Rough figures, taken from calculations and perturbed at random

approximate HSE06 predicts that the Sr_Hf-Ta_Hf pair in monoclinic HfO2 (P21/c) (remark: the host may rearrange around Sr_Hf–Ta_Hf(+2); the host may rearrange around Sr_Hf–Ta_Hf(+1)) has an energy of the +2/+1 transition above the valence band top of 0.72 eV.